Predictions of a model fitted to DFT for real and hypothetical materials:

Mg0.125Zn0.875O/Al0.4375Ga0.5625N on GaN(0001) | ML-HSE06 with spin–orbit coupling (remark: this method failed a lab check) | hole barrier from the first layer into the second: 0.3 eV
InGaN (12.5% In)/InGaN (31.25% In) heterostructure, pseudomorphic on GaN(0001) | ML-HSE06 with spin–orbit coupling (remark: this method failed a lab check) | hole barrier from the first layer into the second: -0.2 eV
GaAs/Si heterostructure, pseudomorphic on Ge(110) | ML-HSE06 with spin–orbit coupling (remark: this method failed a lab check) | hole barrier from the first layer into the second: 0.1 eV
In0.125Ga0.875As0.1875Sb0.8125/MgSe heterostructure, pseudomorphic on In0.375Al0.625As(001) | ML-HSE06 with spin–orbit coupling (remark: this method failed a lab check) | hole barrier from the first layer into the second: 2.5 eV
GaAs0.5Sb0.5/InP on In0.625Al0.375As(001) | ML-HSE06 with spin–orbit coupling (remark: this method failed a lab check) | hole barrier from the first layer into the second: 0.8 eV
InGaP (43.75% In)/InAlP (31.25% In) heterostructure, pseudomorphic on Ge0.875Sn0.125(001) | ML-HSE06 with spin–orbit coupling (remark: this method failed a lab check) | hole barrier from the first layer into the second: 0.3 eV
In0.6875Al0.3125As0.0625Sb0.9375/InAlSb (62.5% In) heterostructure, pseudomorphic on InSb(110) | ML-HSE06 with spin–orbit coupling (remark: this method failed a lab check) | hole barrier from the first layer into the second: 0.0 eV
GaAs/Si0.0625Ge0.84375Sn0.09375 heterostructure, pseudomorphic on GaAs(001) | ML-HSE06 with spin–orbit coupling (remark: this method failed a lab check) | hole barrier from the first layer into the second: -0.7 eV
In0.5625Ga0.4375As0.8125P0.1875/InAlP (87.5% In) heterostructure, pseudomorphic on In0.75Al0.25P(001) | ML-HSE06 with spin–orbit coupling (remark: this method failed a lab check) | hole barrier from the first layer into the second: 0.5 eV
AlGaAs (75% Al)/In0.0625Al0.25Ga0.6875P heterostructure, pseudomorphic on GaAs(001) | ML-HSE06 with spin–orbit coupling (remark: this method failed a lab check) | hole barrier from the first layer into the second: 0.0 eV
CdTe/Hg0.3125Mg0.6875Se0.25Te0.75 heterostructure, pseudomorphic on CdTe(001) | ML-HSE06 with spin–orbit coupling (remark: this method failed a lab check) | hole barrier from the first layer into the second: 0.3 eV
SiGe (87.5% Ge)/AlGaSb (18.75% Al) heterostructure, pseudomorphic on Ge(001) | ML-HSE06 with spin–orbit coupling (remark: this method failed a lab check) | hole barrier from the first layer into the second: -0.5 eV
MgSSe (6.25% Se)/In0.375Ga0.625As0.3125P0.6875 heterostructure, pseudomorphic on InP(001) | ML-HSE06 with spin–orbit coupling (remark: this method failed a lab check) | hole barrier from the first layer into the second: -2.0 eV
GaAs/Si0.96875Sn0.03125 on Ge(001) | ML-HSE06 with spin–orbit coupling (remark: this method failed a lab check) | hole barrier from the first layer into the second: 0.0 eV
Zn0.1875Cd0.8125Te/Cd0.5Mg0.5Te on CdTe(001) | ML-HSE06 with spin–orbit coupling (remark: this method failed a lab check) | hole barrier from the first layer into the second: 0.4 eV
ZnO/InAlN (31.25% In) heterostructure, pseudomorphic on In0.125Ga0.875N(10−10) | ML-HSE06 with spin–orbit coupling (remark: this method failed a lab check) | hole barrier from the first layer into the second: 0.1 eV
Si0.46875Ge0.5Sn0.03125/AlGaAs (87.5% Al) heterostructure, pseudomorphic on Si0.25Ge0.75(001) | ML-HSE06 with spin–orbit coupling (remark: this method failed a lab check) | hole barrier from the first layer into the second: 0.7 eV
Hg0.5625Zn0.4375S0.9375Se0.0625/ZnSSe (50% Se) heterostructure, pseudomorphic on GaAs(001) | ML-HSE06 with spin–orbit coupling (remark: this method failed a lab check) | hole barrier from the first layer into the second: 0.0 eV
GaAsSb (43.75% Sb)/InGaAs (31.25% In) heterostructure, pseudomorphic on In0.0625Al0.9375As(001) | ML-HSE06 with spin–orbit coupling (remark: this method failed a lab check) | hole barrier from the first layer into the second: 0.4 eV
Si0.5625Ge0.4375/Si0.75Ge0.25 on Si0.75Ge0.25(110) | ML-HSE06 with spin–orbit coupling (remark: this method failed a lab check) | hole barrier from the first layer into the second: 0.2 eV
InGaAs (62.5% In)/ZnSe heterostructure, pseudomorphic on InP(110) | ML-HSE06 with spin–orbit coupling (remark: this method failed a lab check) | hole barrier from the first layer into the second: 0.9 eV
In0.3125Ga0.6875As/In0.4375Al0.5625As0.5P0.5 on In0.125Ga0.875As(001) | ML-HSE06 with spin–orbit coupling (remark: this method failed a lab check) | hole barrier from the first layer into the second: 0.6 eV
CdMgS (93.75% Cd)/In0.375Al0.625As0.75P0.25 heterostructure, pseudomorphic on Al0.9375Ga0.0625As(001) | ML-HSE06 with spin–orbit coupling (remark: this method failed a lab check) | hole barrier from the first layer into the second: -1.2 eV
InAlAs (62.5% In)/AlAsSb (25% Sb) heterostructure, pseudomorphic on GaSb(110) | ML-HSE06 with spin–orbit coupling (remark: this method failed a lab check) | hole barrier from the first layer into the second: -0.1 eV